Crystal  Symmetry  Case  Functional  Remark  Result
Sc14Os3Te8  P4/mnc  (201) surface  ML-r2SCAN meta-GGA  -  electron work function 3.40 eV
amorphous Se53Y47 oxide  -  -  ML-r2SCAN+rVV10  a learned potential made the glass  Young's modulus of elasticity 60 GPa
LiNaRuF6  P-31c  -  ML-r2SCAN meta-GGA  -  effective mass of electrons 39 m0
ZnTe(001) with a Hf2Si overlayer  -  -  ML-r2SCAN with HSE06 band edges  this method failed a lab check  barrier height Φ_Bn 1.21 eV
Ga  Im-3m  dilute Rh solute  ML-r2SCAN meta-GGA  -  solution energy relative to the elemental solute -1.40 eV
a-B29H19N52 (ρ = 3.210 g/cm³)  -  -  ML-r2SCAN+rVV10  a learned potential made the glass  energy of formation from the elements -0.56 eV atom⁻¹
Ca3LaTaV2WO12  P21  -  ML-r2SCAN+U  -  effective mass of electrons 3.2 m0
Li8NpO6  R-3  substitutional Ni impurity at the Np site  ML-r2SCAN with HSE06 band edges  further charges may be stable  acceptor ionization energy (0/-) 1.70 eV